The following values are all machine-learning estimates of the named functional's results, rather than calculations or measurements. Some random noise has been added.

We consider the Cu_i-Sn_W associate in 2H-WS2, for which the ML-estimated HSE binding energy Eb (energy released on pairing) for neutral pair from neutral constituents is about 1.1 eV.
We consider the interface between Cr(110) and B-ended ScB₂(112̄1) (aluminium diboride structure) containing silicon at 9.5 atoms per nm² (remark: this method has passed no lab check, and failed one on pairs that react), for which the ML-estimated r²SCAN+rVV10 impurity-modified work of separation is 2.9 J/m².
Using ML-estimated r²SCAN, we find that the segregation energy (minimum dopant energy over interface sites minus its energy within the semiconductor) for substitutional sulfur on the Ge site at the interface of YSb on Ge(100) (remark: an idealized interface) is -3.0 eV.
Within ML-estimated r²SCAN, the relaxed interfacial work of separation for Nb(110) deposited over magnesium at an areal density of 7.5 nm^-2 on Ta-ended Ta₂B(001) (CuAl2 structure) (remark: not checked against measurements) comes to about 1.6 J/m².
We report the ML-estimated r²SCAN+rVV10 work of separation (relaxed separated slabs minus the joined interface, per unit area, with the impurity on its preferred side) for an overlayer of Ru(0001) on Zr-ended CaZrO₃(010) (orthorhombic perovskite structure) with boron at a dose of 1.0e15 cm^-2 at the buried interface (remark: this method failed a lab check: a work of adhesion's change between two substrates) as 3.0 J/m².
The value we adopt for the ML-estimated r²SCAN segregation energy (best interface site versus semiconductor bulk, negative values favour pile-up) of one hafnium atom in an interstitial position where La meets Si(110) (remark: an idealized interface) is -2.3 eV.
Checked the ML-estimated r²SCAN segregation energy for an extra nickel atom between lattice sites at the Ti/Ge(100) interface (remark: an idealized interface) and got about -2.7 eV.
